Estimates, from a fitted model

Table. ML-estimated modulus of elasticity [GPa].
H12LiN4Se 23.9
Mn0.42Co0.58NiGe 166
Cr2.1Co0.9Al 254
Na0.2Li0.8NO2 38.1
Ge4STi4Zr 219
Rb1.2Cs0.8C2Pd 33.8
AlV3C2 331
BaSrAuN 54